A fitted model's guesses.

ML-r2SCAN gives the (210) surface of Mg4Cu6Si3SeO12 (Pca21) an ionization potential of 4.40 eV.
ML-r²SCAN+rVV10 gives the (10$\bar{1}$0) surface of hexagonal LaBr$_2$ (P6$_3$/mmc, hexagonal) an ionization potential of 4.08 eV.
ML-r2SCAN predicts that the (110) surface of monoclinic Ca$_2$CdB$_2$O$_6$ (P2$_1$, monoclinic) has an ionization potential of 5.39 eV.
ML-r2SCAN gives the (10$\bar{1}$) surface of monoclinic BaAuTe$_3$ (P2$_1$/c, monoclinic) an ionization potential of 4.43 eV.
ML-r²SCAN+rVV10 gives the (001) surface of monoclinic (NO)(SbF$_6$) (P2$_1$, monoclinic) an ionization potential of 10.12 eV.
ML-r2SCAN gives the (110) surface of monoclinic NaGaS$_3$ (P2$_1$/c, monoclinic) an ionization potential of 5.24 eV.
ML-r²SCAN+rVV10 gives the (11$\bar{2}$0) surface of trigonal ordered Zn$_{0.5}$Hg$_{0.5}$Se$_{0.5}$S$_{0.5}$ (P3m1, trigonal) an ionization potential of 5.74 eV.
ML-r2SCAN predicts that the (001) surface of tetragonal Sr$_3$CdCl$_8$ (I4/mmm, tetragonal) has an ionization potential of 7.93 eV.
ML-r2SCAN predicts that the (021) surface of orthorhombic Na$_3$MoN$_3$ (Cmc2$_1$, orthorhombic) has an ionization potential of 2.92 eV.
ML-r²SCAN+rVV10 predicts that the (100) surface of monoclinic SrSc$_2$TiS$_6$ (P2$_1$/c, monoclinic) has an ionization potential of 5.49 eV.
ML-r2SCAN predicts that the (010) surface of Ba2SrWO6 (Pmc21) has an ionization potential of 4.90 eV.
ML-r²SCAN+rVV10 predicts that the (110) surface of NaSbSe2 (Pc) has an ionization potential of 4.92 eV.
ML-r2SCAN predicts that the (10-17) surface of PF3 (R3m) has an ionization potential of 7.87 eV.
ML-r2SCAN gives the (100) surface of monoclinic SnS$_2$O$_8$ (P2/c, monoclinic) an ionization potential of 9.24 eV.
ML-r²SCAN+rVV10 gives the (111) surface of monoclinic WSb$_2$O$_6$ (C2/m, monoclinic) an ionization potential of 6.65 eV.
ML-r²SCAN+rVV10 predicts that the (0001) surface of Sc2BeSbTe2I2Br3 (P321) has an ionization potential of 5.33 eV.
ML-r2SCAN gives the (110) surface of CaCu3Ge2O8 (P-1) an ionization potential of 6.04 eV.
ML-r2SCAN gives the (110) surface of orthorhombic RaPtS$_2$ (Cmcm, orthorhombic) an ionization potential of 2.97 eV.
ML-r2SCAN predicts that the (10-10) surface of MgCa7S8 (P3) has an ionization potential of 4.98 eV.
ML-r2SCAN gives the (11$\bar{1}$) surface of monoclinic ScTaS$_4$ (P2$_1$/c, monoclinic) an ionization potential of 6.53 eV.
ML-r2SCAN gives the (0001) surface of trigonal Cr$_2$(GeO$_3$)$_3$ (P$\bar{3}$c1, trigonal) an ionization potential of 6.42 eV.
ML-r²SCAN+U gives the (0001) surface of trigonal Li$_2$BaMnV$_2$O$_8$ (P$\bar{3}$, trigonal) an ionization potential of 4.32 eV.
ML-r²SCAN+rVV10 predicts that the (111) surface of orthorhombic SrDy$_2$S$_4$ (Pnma, orthorhombic) (remark: 4f levels left out) has an ionization potential of 5.65 eV.
ML-r2SCAN gives the (311) surface of orthorhombic La$_3$AsO$_6$ (Cmc2$_1$, orthorhombic) an ionization potential of 4.42 eV.
ML-r²SCAN+rVV10 gives the (100) surface of monoclinic Li$_6$B$_4$C$_3$S$_{15}$ (C2/c, monoclinic) an ionization potential of 5.74 eV.
ML-r2SCAN predicts that the (110) surface of Be4Te3Se (Pmn21) has an ionization potential of 5.73 eV.
ML-r2SCAN predicts that the (011) surface of orthorhombic Sr$_2$AlSbO$_5$ (P2$_1$2$_1$2$_1$, orthorhombic) has an ionization potential of 4.82 eV.
ML-r2SCAN predicts that the (100) surface of Er2O2Te (C2/c) (remark: 4f levels left out) has an ionization potential of 5.87 eV.
ML-r2SCAN predicts that the (010) surface of orthorhombic Ba$_2$InFeTe$_5$ (Cmc2$_1$, orthorhombic) has an ionization potential of 5.07 eV.
ML-r2SCAN predicts that the (11-1) surface of Ba3In2(PO4)4 (P21/c) has an ionization potential of 6.16 eV.
ML-r2SCAN predicts that the (11$\bar{2}$0) surface of rhombohedral ZrO(NO$_3$)$_2$ (R$\bar{3}$, rhombohedral) has an ionization potential of 8.43 eV.
ML-r2SCAN predicts that the (102) surface of BeGaAlGeAs4 (P-421m) has an ionization potential of 5.26 eV.